Q: What does ML-DFT-HSE06 give for the (10-14) face of LiScSe2 (lithium scandium selenide) (R-3m, rhombohedral) (from the bulk band edges)?
A: The valence band maximum below the vacuum level is 5.58 eV.

Task: estimate the ML-DFT-HSE06 result for the (120) face of Ba4Ca2Ti3O12 (barium calcium titanium oxide) (Pcca, orthorhombic) (from the bulk band edges).
Answer: valence band maximum below the vacuum level 5.53 eV

Task: estimate the ML-DFT-HSE06 result for the (310) surface of TiNiSn (F-43m) (from the bulk band edges).
Answer: valence band maximum below the vacuum level 4.55 eV

Task: estimate the ML-DFT-HSE06 result for the (001) face of NaBiO2 (sodium bismuth oxide) (C2/c, monoclinic) (from the bulk band edges).
Answer: valence band maximum below the vacuum level 4.63 eV